Estimates for ideal, clean interfaces

{"compound": "YNi2 (110)/TaO2 (100) stack", "method": "ML-r2SCAN+rVV10", "work of interfacial separation [J/m^2]": 2.39}
{"compound": "CoSi (110)–Mg (0001) interface", "method": "ML-r2SCAN+rVV10", "remark": "this method has passed no lab check, and failed one on pairs that react", "work of separation (WoS) [J/m^2]": 2.03}
{"compound": "P4/nmm BaHBr(001) on Pnma BiCuS2(001)", "method": "ML-r2SCAN+rVV10", "work of interfacial separation [J/m^2]": 0.29}
{"compound": "CaO (110)–RuAl (110) interface", "method": "ML-r2SCAN+rVV10", "remark": "this method failed a lab check: a work of adhesion's change between two substrates", "work of separation (WoS) [J/m^2]": 1.62}
{"compound": "Mo3Si (100)/MgWO4 (110) stack", "method": "ML-r2SCAN+rVV10", "remark": "this method failed a lab check: work of separation", "work of interfacial separation [J/m^2]": 1.79}
{"compound": "SrMg (100)/ThRh3 (111) stack", "method": "ML-r2SCAN+rVV10", "work of interfacial separation [J/m^2]": 2.62}
{"compound": "CaO (100)/MgTe2 (110) stack", "method": "ML-r2SCAN+rVV10", "work of interfacial separation [J/m^2]": 0.43}
{"compound": "ScPd3 (110)/Mg (0001) stack", "method": "ML-r2SCAN+rVV10", "work of interfacial separation [J/m^2]": 3.24}
{"compound": "Im-3m Cs(111) on P63/mmc WS2(0001)", "method": "ML-r2SCAN+rVV10", "remark": "this method failed a lab check: work of separation", "work of interfacial separation [J/m^2]": 0.55}
{"compound": "CoAl(110) on VB(111) (CrB structure)", "method": "ML-r2SCAN+rVV10", "remark": "this method has passed no lab check, and failed one on pairs that react", "work of separation (WoS) [J/m^2]": 4.55}
{"compound": "Ti5Al2C3 (0001)/LaCd (110) stack", "method": "ML-r2SCAN+rVV10", "work of interfacial separation [J/m^2]": 2.63}
{"compound": "IrO2 (101)/Y4C5 (110) stack", "method": "ML-r2SCAN+rVV10", "work of interfacial separation [J/m^2]": 3.25}
{"compound": "Na4OI2 (001)/TeO2 (101) stack", "method": "ML-r2SCAN+rVV10", "work of interfacial separation [J/m^2]": 0.43}
{"compound": "Mg (0001)/NiMnSb (111) stack", "method": "ML-r2SCAN+rVV10", "work of interfacial separation [J/m^2]": 1.98}
{"compound": "VB (001)/Pd3Te2 (010) stack", "method": "ML-r2SCAN+rVV10", "work of interfacial separation [J/m^2]": 3.43}
{"compound": "P-3m1 Cs2PtC2(10-10) on Pbcm CaNb2O4(010)", "method": "ML-r2SCAN+rVV10", "work of interfacial separation [J/m^2]": 1.53}
{"compound": "MgAu (110)/PtO2 (110) stack", "method": "ML-r2SCAN+rVV10", "remark": "this method failed a lab check: work of separation", "work of interfacial separation [J/m^2]": 3.2}
{"compound": "YGe3 (010)/VRh3 (110) stack", "method": "ML-r2SCAN+rVV10", "work of interfacial separation [J/m^2]": 4.35}
{"compound": "MgCN2 (01-12)/BaMg2Bi2 (10-11) stack", "method": "ML-r2SCAN+rVV10", "work of interfacial separation [J/m^2]": 0.51}
{"compound": "Au (111)/LaZn (100) stack", "method": "ML-r2SCAN+rVV10", "work of interfacial separation [J/m^2]": 2.9}
{"compound": "SmRh (111)/Y5Ge3 (0001) stack", "method": "ML-r2SCAN+rVV10", "work of interfacial separation [J/m^2]": 3.1}
{"compound": "CuAu (101)/FeAl3Si2 (100) stack", "method": "ML-r2SCAN+rVV10", "work of interfacial separation [J/m^2]": 2.74}
{"compound": "Hf3AlN (001)/Pd (100) stack", "method": "ML-r2SCAN+rVV10", "work of interfacial separation [J/m^2]": 5.16}
{"compound": "Zr(0001) on Ti-ended Ti5Si3(10−11) (Mn5Si3 structure)", "method": "ML-r2SCAN+rVV10", "remark": "this method has passed no lab check, and failed one on pairs that react", "work of separation (WoS) [J/m^2]": 3.65}
{"compound": "LaGa2 (10-11)/Zr3Te (101) stack", "method": "ML-r2SCAN+rVV10", "work of interfacial separation [J/m^2]": 2.09}
{"compound": "NbC (100)/Co2FeAl (110) stack", "method": "ML-r2SCAN+rVV10", "work of interfacial separation [J/m^2]": 2.84}
{"compound": "I4/mcm Ta2Ni(110) on P42/mnm TaO2(100)", "method": "ML-r2SCAN+rVV10", "work of interfacial separation [J/m^2]": 3.58}
{"compound": "Cu3Au (111)/LaNi2 (111) stack", "method": "ML-r2SCAN+rVV10", "work of interfacial separation [J/m^2]": 2.77}
{"compound": "NbIr3 (110)/Li2AgSb (110) stack", "method": "ML-r2SCAN+rVV10", "remark": "this method failed a lab check: work of separation", "work of interfacial separation [J/m^2]": 3.15}
{"compound": "Ta-terminated TaB2 (0001)–Al3Sc (111) interface", "method": "ML-r2SCAN+rVV10", "remark": "this method has passed no lab check, and failed one on pairs that react", "work of separation (WoS) [J/m^2]": 3.98}
{"compound": "YSb (100)/Sn (100) stack", "method": "ML-r2SCAN+rVV10", "work of interfacial separation [J/m^2]": 0.81}
{"compound": "FeNi (101)/MoC (11-20) stack", "method": "ML-r2SCAN+rVV10", "work of interfacial separation [J/m^2]": 4.28}